All results below come from a machine-learned surrogate that estimates what the named method would give; none is a calculation or measurement. Some random noise has been added.

With the ML-estimated HSE06 functional, the binding energy E$_b$ (positive = bound) for neutral defects for Pd$_{\mathrm{Si}}$–V$_{\mathrm{Si}}$ in 3C-carborundum (F$\bar{4}$3m, No. 216) works out to about 0.8 eV.
Checked the ML-estimated HSE06 binding energy (> 0 is attractive) for neutral pair from neutral constituents for a Bi atom occupying a N lattice site neighboring an interstitial Mn atom in wurtzite aluminum nitride (P63mc) and got about 0.77 eV.
Estimated E_bind for neutral pair from neutral constituents (positive means attraction) for Au_Ga–Au_i in monoclinic gallium sesquioxide (ML-estimated HSE06): 1.11 eV.
The ML-estimated HSE06 data give the neutral-state binding energy for the C_W substitutional defect and an added Pt atom on top of the layer side by side in monolayer WSe2 as 4.9 eV.
The ML-estimated HSE06 number for the neutral complex binding energy of an extra O atom on the monolayer and a vacant Mo site on neighbouring sites in monolayer MoSe2 is about 1.94 eV.
